These calculated values have been blurred a little, so none is exact

Compound  Symmetry  System  Theory  Result
monoclinic HfO2  -  complex of substitutional yttrium on the hafnium sublattice and zirconium on the hafnium site  approximate HSE06  charge-neutral pair binding energy 0.2 eV
α-Al2O3  R-3c  F_O substitutional defect with Mg occupying one Al site as its nearest neighbour  approximate HSE06  0/-2 thermodynamic level (from VBM) 8.25 eV